orthorhombic HgMgBaSb2 (Pnma), temperature: 300
functional: ML-r²SCAN+rVV10
direction-averaged phonon thermal conductivity of the isotopically pure crystal at room temperature from the Boltzmann transport equation with r2SCAN: 0.59 W m-1 K-1

trigonal Ca3Se2Te (P-3m1), T = 300 K
functional: ML-r²SCAN+rVV10
isotopically pure lattice thermal conductivity: 8.2 W m-1 K-1

monoclinic In5FeSe4S4 (C2), temperature: 300
functional: ML-DFT (r2SCAN)
direction-averaged phonon thermal conductivity of the isotopically pure crystal at room temperature from the Boltzmann transport equation with r2SCAN: 3.3 W m-1 K-1

cubic HgGaInO4 (Fd-3m), temperature: 300
functional: ML-DFT (r2SCAN)
direction-averaged phonon thermal conductivity of the isotopically pure crystal at room temperature from the Boltzmann transport equation with r2SCAN: 4.3 W m-1 K-1

orthorhombic VSrO3Br (Pnma), T = 300 K
functional: ML-DFT (r2SCAN)
isotopically pure lattice thermal conductivity: 2.05 W m-1 K-1

La3NiInS7 (P63), at 300 K
functional: ML-DFT (r2SCAN)
isotopically pure lattice thermal conductivity: 1.29 W m-1 K-1

orthorhombic BaSb4Te7 (Pmn2_1), temperature: 300
functional: ML-DFT (r2SCAN)
direction-averaged phonon thermal conductivity of the isotopically pure crystal at room temperature from the Boltzmann transport equation with r2SCAN: 0.47 W m-1 K-1

trigonal Mg2BaAs2 (P-3m1), T = 300 K
functional: ML-r²SCAN+rVV10
isotopically pure lattice thermal conductivity: 7.3 W m-1 K-1